Within ML-r²SCAN with HSE06 band edges, a K-for-Ba substitution (KBa) in monoclinic BaIn<sub>2</sub>O<sub>4</sub> (P2<sub>1</sub>/c) (remark: further charges may be stable) is found to have a (0/−) charge transition level above the VBM of 0.7 eV. Na on the Pb site (NaPb) in monoclinic NaPbAl<sub>5</sub>O<sub>9</sub> (P2<sub>1</sub>/c) was studied in ML-HSE06 (remark: further charges may be stable), where its (0/−) charge transition level above the VBM equals 1.0 eV. A N-for-O substitution (NO) in trigonal BaNbSbO<sub>6</sub> (P-31c) was studied in ML-r²SCAN with HSE06 band edges (remark: further charges may be stable), where its (0/−) charge transition level above the VBM equals 2.1 eV. A C-for-P substitution (CP) in tetragonal MgBeSn<sub>2</sub>P<sub>4</sub> (I-4) was studied in ML-HSE06 (remark: further charges may be stable), where its (0/−) charge transition level above the VBM equals 0.1 eV.